Please note that all values here are machine-learned estimates of the indicated method's results, not actual calculations or measurements. Some random noise has been added.

For one vanadium atom in place of a host Ga atom in the first coordination shell of an interstitial Mo atom in zinc-blende GaP (remark: all defects neutral), the estimated HSE06 pair binding energy is 1.91 eV.
If you need the pair binding energy (neutral charge states, negative if unbound) for the Si_O substitutional defect with the Nb interstitial as its nearest neighbour in Al2O3 (R-3c), estimated HSE06 gives 5.6 eV.
Applied to the 1NN complex of Hf at an interstitial site with La at a site normally held by In in InGaZnO4 (P2/m), estimated HSE06 gives the pair binding strength (energy by which the neutral pair lies below its separate neutral constituents) as about 0.4 eV.
Based on estimated HSE06, the binding energy (separated minus paired, all defects neutral) for substitutional Se on the As site directly beside the Ru-on-Ga substitution in In0.5Ga0.5As, with In and Ga in alternate (001) planes (the real alloy is mostly random) is estimated at 0.5 eV.
Based on estimated HSE06, the neutral-state binding energy for the Cl_i defect with the B vacancy as its nearest neighbour in bulk hexagonal BN is estimated at 4.9 eV.
For an added Zn atom on top of the layer in the first coordination shell of the Cl_Se substitutional defect in monolayer WSe2 (remark: all defects neutral), the pairwise binding energy at the estimated HSE06 level of theory is about 2.1 eV.
Evaluating the binding energy (neutral pair relative to its separate neutral parts, positive if bound) for a single Se atom replacing F and a single Ga atom replacing Ca on neighbouring sites in fluorite CaF2 with estimated HSE06 gives 5.6 eV.
The short answer is that the estimated HSE06 pairwise binding energy for a defect pair in monolayer MoSe2 with an extra Na atom on the monolayer next to P substituting for Se (remark: all defects neutral) is about 1.94 eV.
Result for interstitial Ta immediately neighbouring Co at a site normally held by W in bulk 2H-WS2, estimated HSE06 level, pair binding strength (energy by which the neutral pair lies below its separate neutral constituents): 5.11 eV.
